Machine-learning estimates, not calculations

a Cr5B3 (101) [I4/mcm]/MgGeN2 (010) [Pna21] stack was studied in ML-predicted r²SCAN+rVV10 (remark: this method failed a lab check: work of separation), where its ideal work of separation equals 3.3 J/m2.
a KI (100) [Fm-3m]/Na3OCl (100) [Pm-3m] stack was studied in ML-predicted r²SCAN+rVV10, where its ideal work of separation equals 0.3 J/m2.
a TmAu (110) [Pm-3m]/Ca2Ge (100) [Pnma] stack was studied in ML-predicted r²SCAN+rVV10 (remark: this method failed a lab check: work of separation), where its ideal work of separation equals 1.3 J/m2.
Ni(001) on HfSi(111) (FeB structure) was studied in ML-predicted r²SCAN+rVV10 (remark: this method has passed no lab check, and failed one on pairs that react), where its ideal work of separation equals 4.5 J/m2.